Estimated by a model fitted to DFT

P63/mmc Tm(0001) on R-3m KDyS2(0001)
functional: ML-estimated r2SCAN+rVV10
remark: this method failed a lab check: work of separation
work of separation: 0.33 J/m²

body-centered tetragonal In (101) on top of orthorhombic LaInO3 (100)
functional: ML-estimated r2SCAN+rVV10
remark: this method failed a lab check: work of separation
work of separation: 0.9 J/m²

hexagonal NbSe2 (0001) on top of C15 LuIr2 (110)
functional: ML-estimated r2SCAN+rVV10
work of separation: 2.09 J/m²

orthorhombic CoAsS (010) on top of Ruddlesden-Popper Ca3Ti2O7 (100)
functional: ML-estimated r2SCAN+rVV10
work of separation: 0.74 J/m²

cubic K2O (110) on top of cubic CdSe (110)
functional: ML-estimated r2SCAN+rVV10
work of separation: 1.12 J/m²

L21 Co2MnAl (100) on top of tetragonal AgGaS2 (101)
functional: ML-estimated r2SCAN+rVV10
remark: this method failed a lab check: work of separation
work of separation: 2.12 J/m²

P63/mmc Ru(0001) on C2/m Nb6C5(11-1)
functional: ML-estimated r2SCAN+rVV10
work of separation: 4.09 J/m²

Fd-3m C(110) on R-3c Al2O3(01-12)
functional: ML-estimated r2SCAN+rVV10
work of separation: 1.15 J/m²

orthorhombic SrRuO3 (100) on top of L10 MnPt (110)
functional: ML-estimated r2SCAN+rVV10
work of separation: 2.51 J/m²

orthorhombic Cr3C2 (101) on top of cubic Fe (110)
functional: ML-estimated r2SCAN+rVV10
work of separation: 4.89 J/m²

tetragonal MnGa (001) on top of rock-salt MgO (100)
functional: ML-estimated r2SCAN+rVV10
remark: this method failed a lab check: work of separation
work of separation: 0.89 J/m²

fcc Co (100) on top of rock-salt TbAs (100)
functional: ML-estimated r2SCAN+rVV10
work of separation: 2.47 J/m²

B2 TiTc (110) on top of cubic RbCaF3 (110)
functional: ML-estimated r2SCAN+rVV10
remark: this method failed a lab check: work of separation
work of separation: 0.81 J/m²

cubic CoSi2 (110) on top of hexagonal Ta3AlC2 (0001)
functional: ML-estimated r2SCAN+rVV10
work of separation: 4.72 J/m²

rhombohedral RbLaO2 (10-14) on top of monoclinic Bi2Se3O10 (100)
functional: ML-estimated r2SCAN+rVV10
work of separation: 1.06 J/m²

R-3m B13C2(01-12) on Fm-3m Ag(100)
functional: ML-estimated r2SCAN+rVV10
work of separation: 2.26 J/m²

Re (0001)–CrB-structured VB (101) interface
functional: ML-estimated r2SCAN+rVV10
remark: this method has passed no lab check, and failed one on pairs that react
work of separation: 4.83 J/m²

delafossite PtCoO2 (01-12) on top of tetragonal Ba2ZrO4 (001)
functional: ML-estimated r2SCAN+rVV10
remark: this method failed a lab check: work of separation
work of separation: 0.84 J/m²

hexagonal Pt2Ge (11-21) on top of rhombohedral PdCoO2 (0001)
functional: ML-estimated r2SCAN+rVV10
work of separation: 4.05 J/m²

tetragonal TiAl (110) on top of tetragonal CrO2 (101)
functional: ML-estimated r2SCAN+rVV10
work of separation: 3.92 J/m²

1:2 ordered perovskite Ba3MgNb2O9 (11-20) on top of rhombohedral B (11-20)
functional: ML-estimated r2SCAN+rVV10
work of separation: 1.92 J/m²

orthorhombic YGe (001) on top of cubic TmMg (100)
functional: ML-estimated r2SCAN+rVV10
work of separation: 2.07 J/m²

δ-Ni2Si (100) on top of orthorhombic HfSi2 (001)
functional: ML-estimated r2SCAN+rVV10
work of separation: 4.05 J/m²

antifluorite Rh2P (100) on top of cubic KMgF3 (100)
functional: ML-estimated r2SCAN+rVV10
remark: this method failed a lab check: work of separation
work of separation: 1.36 J/m²

rock-salt TbAs (100) on top of tetragonal CuAu (101)
functional: ML-estimated r2SCAN+rVV10
work of separation: 1.67 J/m²

RuAl (110)–delafossite-structured PdCoO2 (01−12) interface
functional: ML-estimated r2SCAN+rVV10
remark: this method has passed no lab check, and failed one on pairs that react
work of separation: 2.81 J/m²

tetragonal Nb3Si (110) on top of orthorhombic TiSi (110)
functional: ML-estimated r2SCAN+rVV10
work of separation: 4.35 J/m²

cubic YB12 (100) on top of η′-Cu6Sn5 (001)
functional: ML-estimated r2SCAN+rVV10
work of separation: 2.16 J/m²

C15 HfMo2 (110) on top of α-SnWO4 (010)
functional: ML-estimated r2SCAN+rVV10
remark: this method failed a lab check: work of separation
work of separation: 2.25 J/m²

cubic YB6 (110) on top of tetragonal NbPd3 (001)
functional: ML-estimated r2SCAN+rVV10
work of separation: 3.85 J/m²

cubic ScAl3 (100) on top of trigonal SrZn2As2 (10-11)
functional: ML-estimated r2SCAN+rVV10
remark: this method failed a lab check: work of separation
work of separation: 1.24 J/m²

cubic PdCu3 (110) on top of cubic Tm2O3 (110)
functional: ML-estimated r2SCAN+rVV10
remark: this method failed a lab check: work of separation
work of separation: 1.86 J/m²